Fr(NH3)2NH2 (C2221), native nitrogen interstitial (N_i) by ML-r2SCAN with HSE06 band edges (remark: further charges may be stable) -> (0/1-) CTL above the VBM 2.32 eV
BiIn2Se4 (P4/nnc), carbon replacing selenium (C_Se) by ML-HSE06 (remark: further charges may be stable) -> (0/1-) CTL above the VBM 0.99 eV
Ag2CdGeTe4 (I-42m), vacancy on the silver sublattice (V_Ag) by ML-r2SCAN+rVV10 with HSE06 band edges (remark: further charges may be stable) -> (0/1-) CTL above the VBM 0.04 eV
silver bismuth telluride (AgBiTe2) (R3m), carbon replacing bismuth (C_Bi) by ML-r2SCAN+rVV10 with HSE06 band edges (remark: further charges may be stable) -> (0/1-) CTL above the VBM 0.02 eV
Li3AsSe4 (Pmn21), selenium-on-arsenic antisite defect (Se_As) by ML-HSE06 (remark: further charges may be stable) -> (0/1-) CTL above the VBM 1.49 eV
Mg2HfO4 (C2/m), native oxygen interstitial (O_i) by ML-r2SCAN with HSE06 band edges (remark: further charges may be stable) -> (0/1-) CTL above the VBM 2.37 eV
tribarium silicate (Ba3SiO5) (I4/mcm), nitrogen replacing oxygen (N_O) by ML-HSE06 (remark: further charges may be stable) -> (0/1-) CTL above the VBM 1.49 eV
magnesium molybdate (MgMoO4) (C2/m), hydrogen interstitial defect (H_i) by ML-HSE06 (remark: further charges may be stable) -> (0/1-) CTL above the VBM 4.85 eV
P4ON6 (Pnnm), silicon replacing nitrogen (Si_N) by ML-HSE06 (remark: further charges may be stable) -> (0/1-) CTL above the VBM 2.95 eV
BaF2 (Fm-3m), S on F's site by ML-r2SCAN with HSE06 band edges (remark: further charges may be stable) -> (0/1-) CTL above the VBM 4.75 eV
Zr2N2S (P63/mmc), N on S's site by ML-r2SCAN with HSE06 band edges (remark: further charges may be stable) -> (0/1-) CTL above the VBM 0.06 eV
Cd2ZnTe2Se (Cmc21), zirconium replacing cadmium (Zr_Cd) by ML-DD-RSH-CAM (remark: further charges may be stable) -> (0/1-) CTL above the VBM 2.51 eV
HgGa4Sb4Te (R3m), Li on Hg's site by ML-DD-RSH-CAM (remark: further charges may be stable) -> (0/1-) CTL above the VBM 0.00 eV
LiCd2InS4 (I-42m), magnesium replacing indium (Mg_In) by ML-r2SCAN+rVV10 with HSE06 band edges (remark: further charges may be stable) -> (0/1-) CTL above the VBM 0.50 eV
Y2Ti2O5Se2 (I4/mmm), gallium replacing titanium (Ga_Ti) by ML-r2SCAN with HSE06 band edges (remark: further charges may be stable) -> (0/1-) CTL above the VBM 0.00 eV
InGa3P4 (P-43m), P on In's site by ML-DD-RSH-CAM (remark: further charges may be stable) -> (0/1-) CTL above the VBM 2.00 eV
Mg2W3O8 (P63mc), vacancy on the tungsten sublattice (V_W) by ML-HSE06 (remark: further charges may be stable) -> (0/1-) CTL above the VBM 1.67 eV
BaCu2GeSe4 (P3121), gallium replacing germanium (Ga_Ge) by ML-r2SCAN+rVV10 with HSE06 band edges (remark: further charges may be stable) -> (0/1-) CTL above the VBM 0.07 eV
Ba2ZnGe2O7 (P-421m), lithium replacing zinc (Li_Zn) by ML-DD-RSH-CAM (remark: further charges may be stable) -> (0/1-) CTL above the VBM 2.61 eV
KUOS2 (P21/m), vacancy on the uranium sublattice (V_U) by ML-HSE06 (remark: further charges may be stable) -> (0/1-) CTL above the VBM 1.30 eV
Ca5Si2N6 (C2/m), lithium replacing calcium (Li_Ca) by ML-HSE06 (remark: further charges may be stable) -> (0/1-) CTL above the VBM 0.35 eV
Cu2MgGeSe4 (Pmn21), vacancy on the copper sublattice (V_Cu) by ML-r2SCAN+rVV10 with HSE06 band edges (remark: further charges may be stable) -> (0/1-) CTL above the VBM 0.05 eV
AgRhSe2 (C2/m), arsenic replacing selenium (As_Se) by ML-r2SCAN with HSE06 band edges (remark: further charges may be stable) -> (0/1-) CTL above the VBM 0.15 eV
chalcopyrite silver indium telluride, vacancy on the tellurium sublattice (V_Te) by ML-r2SCAN+rVV10 with HSE06 band edges (remark: further charges may be stable) -> (0/1-) CTL above the VBM 0.74 eV
chalcopyrite GaSb0.5As0.5, magnesium replacing gallium (Mg_Ga) by ML-HSE06 (remark: further charges may be stable) -> (0/1-) CTL above the VBM 0.01 eV
Ba2Na2Sr2ReMoN8 (P21/m), interstitial N by ML-r2SCAN with HSE06 band edges (remark: further charges may be stable) -> (0/1-) CTL above the VBM 1.46 eV
Mg3Al2Si3O12 (Ia-3d), Li on Mg's site by ML-HSE06 (remark: further charges may be stable) -> (0/1-) CTL above the VBM 0.75 eV
ordered Cd0.5Mg0.5S (Pna21), sulfur-on-magnesium antisite defect (S_Mg) by ML-DD-RSH-CAM (remark: further charges may be stable) -> (0/1-) CTL above the VBM 2.73 eV
ZnSnAsP (I212121), chromium replacing tin (Cr_Sn) by ML-HSE06 (remark: further charges may be stable) -> (0/1-) CTL above the VBM 0.51 eV
tungsten disulfide (WS2) (R3m), sulfur-on-tungsten antisite defect (S_W) by ML-r2SCAN+rVV10 with HSE06 band edges (remark: further charges may be stable) -> (0/1-) CTL above the VBM 0.77 eV
Cu4ZrTe4 (I-42m), Te on Cu's site by ML-r2SCAN+rVV10 with HSE06 band edges (remark: further charges may be stable) -> (0/1-) CTL above the VBM 0.99 eV
Sr7Hf(BO3)6 (R-3), beryllium replacing boron (Be_B) by ML-r2SCAN with HSE06 band edges (remark: further charges may be stable) -> (0/1-) CTL above the VBM 1.51 eV